formula	space group	method	localized surface plasmon resonance quality factor −ε_1/ε_2 at 633 nm
Y5Ru4In	P4/mmm	ML-r2SCAN	0.11